According to ML-r²SCAN+rVV10 with HSE06 band edges, Os(0001) on a rock salt-structured SrO(001) substrate has a φ<sub>Bn</sub> of 2.77 eV.